Values estimated by a neural network for real and hypothetical materials.

crystal	space group	theory	predicted VBM–CBM gap [eV]
Zn4SiP4	P-43m	ML-HSE06	0.88
Sc3As2AuO8	P-3m1	ML-HSE06	3.16
La4Sb3AsSe12	P21/m	ML-HSE06	0.86
OSCN	P63mc	ML-GW (G0W0@HSE06)	4.97
Sr2CaMg4Ru3O12	P21/c	ML-HSE06	0.94
RbInO2	P3121	ML-DD-RSH-CAM with spin-orbit coupling	5.04
RaSnN	P4/nmm	ML-HSE06	0.00
Zr2Al3Ag3Te14	P6322	ML-HSE06	0.79
Y2PbTiO6	Pm	ML-HSE06	3.85
Sr2MnSb2	Pnma	ML-HSE06	1.25
(NH4)2Rb3Ga4TaF22	P1	ML-GW (G0W0@HSE06)	10.25
AuGaSiF6	P2	ML-HSE06	1.91